| Crystal | Symmetry | Case | Theory | Lattice contribution to thermal conductivity in the isotopically pure limit [W/mK] |
|---|---|---|---|---|
| MgP | P-62m | at 300 K | ML-r2SCAN+rVV10 | 8 |
| BaSm2Te4 | Pnma | at 300 K | ML-r²SCAN | 1.3 |